These calculated values have been blurred a little, so none is exact

approximate HSE06 predicts that one S atom in place of a host O atom next to S at a site normally held by O in β-Ga2O3 [C2/m] has a binding energy (attraction positive) for S_O(0) + S_O(0) → S_O–S_O(0) of -0.19 eV.

approximate HSE06 predicts that the F_C-Mg_Si pair in 4H-SiC has a pair binding energy for a Fermi level at mid-gap of 3.48 eV.

approximate HSE06 gives Nb on Ti's site next to a vacancy of Ti in anatase (TiO2) (remark: the host may rearrange around Nb_Ti–v_Ti(0); the host may rearrange around v_Ti(0)) a neutral-state association energy of 2.34 eV.

approximate HSE06 gives the O_C substitutional defect directly beside substitutional S on the C site in C [Fd-3m] (remark: O_C–S_C(0) has rearranged away from the named sites) a binding energy associated with O_C(0) + S_C(0) → O_C–S_C(0) of 5.87 eV.

approximate HSE06 gives substitutional Zn on the Y sublattice in C-type Y2O3 (remark: some electrons of Zn_Y(-3) may be the host's own) a ε(-1/-3) referenced to the valence band edge of 5.09 eV.

approximate r2SCAN gives mobile interstitial Ge with charge +4 in LiTaO3 [R3c] (rhombohedral) an energy barrier for diffusion (excluding formation) (in all three dimensions) of 2.71 eV.

approximate HSE06 predicts that a complex of a P atom occupying a Si site and a vacant O site in hafnon, HfSiO4 has a thermodynamic charge transition level (-1/-3) from the valence band of 5.9 eV.

approximate r2SCAN gives As on interstitial sites carrying total charge +5 in rutile SnO2 a migration barrier (along [0 0 1]) of 0.88 eV.

approximate HSE06 predicts that the -2 state of Ti on the Ga site paired with a Ga vacancy in GaAs (zinc-blende) has a hopping barrier for long-range diffusion (in all three dimensions) of 2.03 eV.

approximate HSE06 predicts that a vacancy left by a missing O atom immediately neighbouring Zr on the La sublattice in A-type La2O3 has a pair binding energy at total charge +1 of 0.09 eV.

approximate HSE06 gives substitutional Ca on the Zr sublattice next to a H interstitial in monoclinic ZrO2 (remark: the host may rearrange around Ca_Zr(0)) a binding energy for all-neutral constituents of 3.76 eV.

approximate r2SCAN predicts that F_int^+1 in cubic BN (remark: r2SCAN's barrier changed by +0.38 eV from the smaller supercell to the larger, so it may not be converged in the cell's size) has a hopping barrier for long-range diffusion (in all three dimensions) of 1.24 eV.